Surrogate-model predictions

formula, space group, case, method, remark, result
cubic CaF2, -, Sc_Ca–F_Ca center, ML-predicted HSE06 hybrid DFT, shallow levels aren't counted, trap level Et − Ev (−1/−2) 6.26 eV
beta-N4Si3, -, O_i–Be_Si center, estimated HSE06 hybrid DFT, shallow levels aren't counted, trap level Et − Ev (+1/0) 0.21 eV
Cu2O, Pn-3m, Ta on Cu's site next to Y on Cu's site, ML-estimated HSE06 hybrid DFT, shallow levels aren't counted, trap level Et − Ev (+4/+3) 0.27 eV
theta-Al2O3, C2/m, Sb on Al's site next to interstitial Cr, ML-HSE06 hybrid DFT, shallow levels aren't counted, trap level Et − Ev (+5/+4) 0.28 eV
monoclinic O2Zr, -, Ti_Zr–C_Zr center, estimated HSE06 hybrid DFT, shallow levels aren't counted, trap level Et − Ev (+3/+2) 0.39 eV
rutile O2Sn, P4_2/mnm, v_Sn–Si_Sn center, estimated HSE06 hybrid DFT, shallow levels aren't counted, acceptor ionization energy (0/−1) 1.96 eV
zinc-blende AsGa, F-43m, Nb_Ga–Ag_Ga center, ML-predicted HSE06 hybrid DFT, shallow levels aren't counted, acceptor ionization energy (0/−1) 0.84 eV
GaInO4Zn, P2/m, "W_Ga–La_Zn center, ordered alloy", surrogate HSE06 hybrid DFT, shallow levels aren't counted, trap level Et − Ev (+4/+3) 1.79 eV